Output of a DFT surrogate (not simulated directly)

## (100) H4PbC4O6 surface (space group P42/mnm, No. 136), from the bulk band edges
ML-r²SCAN results
ionization potential: 6.82 eV

## GaAs(001) with a Ni3Si overlayer
ML-r2SCAN with HSE06 band edges results
remark: this method failed a lab check
n-type SBH: 0.68 eV

## In0.25Al0.75As/GaAs0.625Sb0.375 heterojunction, pseudomorphic on Si0.25Ge0.75(001)
ML-HSE06+SOC results
remark: this method failed a lab check
valence-band offset (In0.25Al0.75As minus GaAs0.625Sb0.375): -0.87 eV

## RbBa8In2Pd2Au (space group Pmm2, No. 25)
ML-r²SCAN results
plasma frequency: 1.64 eV